1. orthorhombic FeB(001)/rock-salt MgO(100) Schottky contact: ML-r²SCAN+rVV10 with HSE06 band edges (remark: this method failed a lab check) Schottky barrier height for electrons 3.40 eV
2. Sc₄Ni₅Te₁₂O₄₄ in P2₁, no. 4: ML-r²SCAN+U bulk elastic modulus 114 GPa